Surrogate-model predictions

At the surrogate r2SCAN+rVV10 level, cubic Fe(110) grown on cubic TiRu(110) shows a W_sep of 4.63 J m-2. At the surrogate r2SCAN+rVV10 level, a Rh(111)/TiAl-terminated Ti3AlC(111) stack (remark: this method has passed no lab check, and failed one on pairs that react) shows a W_sep of 5.83 J m-2. At the surrogate r2SCAN+rVV10 level, orthorhombic Nb2B3(010) grown on tetragonal NbTe4(110) shows a W_sep of 2.38 J m-2. At the surrogate r2SCAN+rVV10 level, TiSi2(001) (Cmcm) grown on orthorhombic PdGe(101) shows a W_sep of 2.4 J m-2. According to surrogate r2SCAN+rVV10, orthorhombic PbZrO3(001) grown on tetragonal ZnSnAs2(100) has a W_sep of 1.12 J m-2. According to surrogate r2SCAN+rVV10, tetragonal Ta2B(101) grown on orthorhombic Ni2Si(101) has a W_sep of 4.65 J m-2. According to surrogate r2SCAN+rVV10, trigonal Pr2O2S(0001) grown on rhombohedral Bi2Te3(0001) has a W_sep of 0.35 J m-2. According to surrogate r2SCAN+rVV10, tetragonal CuAu(110) grown on TiSi2(010) (Fddd) has a W_sep of 2.81 J m-2. At the surrogate r2SCAN+rVV10 level, cubic Ca(100) grown on tetragonal V3B2(201) shows a W_sep of 2.03 J m-2. At the surrogate r2SCAN+rVV10 level, cubic Ta(111) grown on cubic Mo3Ge(111) shows a W_sep of 5.19 J m-2. At the surrogate r2SCAN+rVV10 level, W(110) (Im-3m) grown on orthorhombic RuP2(010) (remark: this method failed a lab check: work of separation) shows a W_sep of 4.27 J m-2. According to surrogate r2SCAN+rVV10, a Be(0001)/VSi2(0001) stack (remark: this method has passed no lab check, and failed one on pairs that react) has a W_sep of 2.89 J m-2.